Machine-learning estimates, not calculations

P21/c MoO2(10-1) on I4/mmm TiAl3(101) was studied in surrogate r2SCAN+rVV10, where its ideal work of separation (W_sep) equals 3.57 J/m².
P6/mmm ScB2(11-20) on Fm-3m Cu(100) was studied in surrogate r2SCAN+rVV10, where its ideal work of separation (W_sep) equals 3.45 J/m².
Within surrogate r2SCAN+rVV10, MoO3(100) with a CuAlSe2(110) overlayer is found to have an ideal work of separation (W_sep) of 0.64 J/m².
Within surrogate r2SCAN+rVV10, P-1 HfZrO4(001) [baddeleyite (001)] on Fm-3m Li3Sb(100) is found to have an ideal work of separation (W_sep) of 1.22 J/m².